# Learned estimates of DFT results for real and hypothetical materials (not calculations)

Ti3N4 (trititanium tetranitride) [C2/m, no. 12], at 300 K; ML-r2SCAN; lattice contribution to thermal conductivity in the isotopically pure limit 7.2 W m-1 K-1
Li2MgNiO4 [P21/m]; ML-r2SCAN; average LTC at 300 K excluding isotope scattering, from r2SCAN Boltzmann transport calculations 12.5 W m-1 K-1